# Predictions of a model fitted to DFT for real and hypothetical materials

[ML-r2SCAN] I in the Au matrix (T = 450 K): Gibbs energy of GB segregation = -0.74 eV
[ML-r2SCAN] Sr in the Mo matrix (T = 850 K): Gibbs energy of GB segregation = -2.21 eV
[ML-r2SCAN] Pd in the Co matrix (T = 450 K): Gibbs energy of GB segregation = -0.32 eV
[ML-r2SCAN] Sn in the Ti matrix (T = 550 K): Gibbs energy of GB segregation = -0.23 eV
[ML-r2SCAN] Au in Al at 500 K: Gibbs energy of GB segregation = -0.45 eV
[ML-r2SCAN] N in the Ti matrix (T = 600 K): Gibbs energy of GB segregation = -0.06 eV
[ML-r2SCAN] I in the Mo matrix (T = 700 K): Gibbs energy of GB segregation = -1.72 eV
[ML-r2SCAN] Sr in Co at 550 K: Gibbs energy of GB segregation = -2.00 eV
[ML-r2SCAN] As dissolved in Co (hcp) at 550 K: Gibbs energy of GB segregation = -0.51 eV
[ML-r2SCAN] Tc in the Ag matrix (T = 800 K): Gibbs energy of GB segregation = -0.03 eV
[ML-r2SCAN] Nb in Al at 800 K: Gibbs energy of GB segregation = -0.36 eV
[ML-r2SCAN] O in Ta at 650 K: Gibbs energy of GB segregation = -1.37 eV
[ML-r2SCAN] S in the Pt matrix (T = 650 K): Gibbs energy of GB segregation = -1.19 eV
[ML-r2SCAN] Pd in the Ir matrix (T = 550 K): Gibbs energy of GB segregation = -0.34 eV
[ML-r2SCAN] Pd in the Ru matrix (T = 700 K): Gibbs energy of GB segregation = -0.38 eV
[ML-r2SCAN] Cl in Al at 500 K: Gibbs energy of GB segregation = -1.42 eV
[ML-r2SCAN] N in the Mo matrix (T = 700 K): Gibbs energy of GB segregation = -2.12 eV
[ML-r2SCAN] Tl in the Cu matrix (T = 400 K): Gibbs energy of GB segregation = -0.77 eV
[ML-r2SCAN] Sr in the Pd matrix (T = 550 K): Gibbs energy of GB segregation = -1.09 eV
[ML-r2SCAN] B in the Ni matrix (T = 400 K): Gibbs energy of GB segregation = -1.62 eV
[ML-r2SCAN] Br in Ag at 900 K: Gibbs energy of GB segregation = -0.49 eV
[ML-r2SCAN] C in the Pt matrix (T = 500 K): Gibbs energy of GB segregation = -0.37 eV
[ML-r2SCAN] Sr in the Pd matrix (T = 900 K): Gibbs energy of GB segregation = -0.99 eV
[ML-r2SCAN] Sn dissolved in Co (hcp) at 900 K: Gibbs energy of GB segregation = -0.55 eV